Surrogate-model predictions

ML-predicted HSE06 gives a defect pair of a P atom occupying an O lattice site and a Ga atom occupying an Al lattice site in corundum (Al2O3) a binding energy E_b (positive = bound) for n-type limit, E_F = E_c of 0.03 eV.
ML-predicted HSE06 predicts that a defect pair of a Zn atom occupying a Si lattice site and a Pt atom occupying a C lattice site in 4H-SiC (P63mc) (remark: shallow levels aren't counted) has an E_c − ε(0/-1) of 1.31 eV.
ML-predicted HSE06 predicts that a defect pair of a W atom occupying a Hf lattice site and an I atom occupying an O lattice site in ferroelectric orthorhombic HfO2 has a binding energy E_b (positive = bound) for (I_O–W_Hf) (q = -5) formed from I_O (q = -1) + W_Hf (q = -4) of 1.62 eV.